Machine-learning estimates, not calculations

alpha-Al$_{2}$O$_{3}$ (R$\bar{3}$c, no. 167), Y incorporated on the Al sublattice complexed with Fe at an interstitial site by ML-estimated DFT-HSE06 (remark: shallow levels aren't counted) => (3+/2+) CTL below the CBM 6.58 eV
hexagonal La$_{2}$O$_{3}$, F incorporated on the O sublattice complexed with Li at an interstitial site by ML-estimated DFT-HSE06 => E$_{b}$ (energy released on pairing) for (F$_{\mathrm{O}}$–Li$_{\mathrm{i}}$)$^{2-}$ from F$_{\mathrm{O}}^{1-}$ + Li$_{\mathrm{i}}^{1-}$ 0.3 eV
monoclinic HfO2 (P21/c), Ca on Hf's site next to Se on O's site by surrogate DFT-HSE06 (remark: shallow levels aren't counted) => (0/2−) CTL above the VBM 2.5 eV
monoclinic GaInO$_{4}$Zn (P2/m, no. 10), Sn incorporated on the Ga sublattice complexed with an In interstitial, ordered alloy phase by ML-DFT-HSE06 (remark: shallow levels aren't counted) => (4+/2+) CTL above the VBM 1.94 eV
wurtzite GaN (P63mc), C on Ga's site next to Hf on Ga's site by ML-DFT-HSE06 => E$_{b}$ (energy released on pairing) for (C$_{\mathrm{Ga}}$–Hf$_{\mathrm{Ga}}$)$^{2+}$ from C$_{\mathrm{Ga}}^{1+}$ + Hf$_{\mathrm{Ga}}^{1+}$ 0.04 eV
monoclinic HfO$_{4}$Zr (Pc, no. 7), Al incorporated on the Hf sublattice complexed with Be incorporated on the Hf sublattice, ordered alloy phase by estimated DFT-HSE06 => E$_{b}$ (energy released on pairing) for Fermi level at the host's own trapped hole's level 1.19 eV
m-O$_{2}$Zr, Cl incorporated on the O sublattice complexed with In incorporated on the Zr sublattice by ML-DFT-HSE06 => E$_{b}$ (energy released on pairing) for (Cl$_{\mathrm{O}}$–In$_{\mathrm{Zr}}$)$^{1-}$ from Cl$_{\mathrm{O}}^{0}$ + In$_{\mathrm{Zr}}^{1-}$ 0.8 eV
GaP (F-43m), Mo migration by the interstitial mechanism, zinc-blende, charge +1 by ML-DFT-r2SCAN => migration barrier 1.17 eV